Machine-learning estimates, not calculations

Crystal	Theory	Remark	W_sep [J/m2]
film of hafnium (0001) on B-ended titanium diboride (0001) (aluminium diboride type)	estimated r2SCAN+rVV10	this method has passed no lab check, and failed one on pairs that react	7.9
Fm-3m BaS(100) on Pnma BiCuS2(001)	estimated r2SCAN+rVV10	-	0.6
aluminum diboride (10-11) on top of arsenic trisulfide (010)	estimated r2SCAN+rVV10	this method failed a lab check: work of separation	0.9
iron platinum (100) on top of Ag3Sn (100)	estimated r2SCAN+rVV10	-	2.7
cubic zirconia (111) on top of Ba3P2O8 (0001)	estimated r2SCAN+rVV10	-	0.5
aluminum (100) on top of silicon ditelluride (01-11)	estimated r2SCAN+rVV10	-	1
strontium hafnate (101) on top of CZTSe (001)	estimated r2SCAN+rVV10	-	1.4
P6/mmm YCo5(10-10) on Pcca BiGaO3(001)	estimated r2SCAN+rVV10	this method failed a lab check: work of separation	1.7